Surrogate-model predictions

Formula & Method & Remark & Work of separation [J/m²] \\
\hline
Al(001)–Co-terminated CoSi(111) (FeSi type) interface & ML-r2SCAN+rVV10 & this method has passed no lab check, and failed one on pairs that react & 2.71 \\
ZrSi(111)/Nb$_4$O$_5$(101) junction & ML-r2SCAN+rVV10 & - & 2.48 \\
ScNi$_2$(111)/NbO(110) junction & ML-r2SCAN+rVV10 & - & 2.26 \\
IrGe(011)/TaB(010) junction & ML-r2SCAN+rVV10 & - & 4.21 \\
TiAl$_3$(101)/Ta(100) junction & ML-r2SCAN+rVV10 & - & 3.97 \\
Ta$_5$B$_6$(010)/Mo$_3$Te$_4$(10-11) junction & ML-r2SCAN+rVV10 & - & 1.47 \\
Pt$_2$Si(101)/Gd$_3$BiO$_3$(20-1) junction & ML-r2SCAN+rVV10 & this method failed a lab check: work of separation & 2.44 \\
Ce(001)–HfSi(210) (FeB type) interface & ML-r2SCAN+rVV10 & this method has passed no lab check, and failed one on pairs that react & 2.46 \\
triclinic HfZrO$_4$(001) [baddeleyite (001)]/AgYTe$_2$(001) junction & ML-r2SCAN+rVV10 & - & 0.97 \\
Cu$_3$Au(111)–Na$_2$O(110) (antifluorite type) interface & ML-r2SCAN+rVV10 & this method failed a lab check: a work of adhesion's change between two substrates & 1.1 \\
PrCd(100)/KZnF$_3$(100) junction & ML-r2SCAN+rVV10 & this method failed a lab check: work of separation & 2.46 \\
P6/mmm ThNi2(10-10) on R-3m RbDyO2(10-14) & ML-r2SCAN+rVV10 & this method failed a lab check: work of separation & 1.53 \\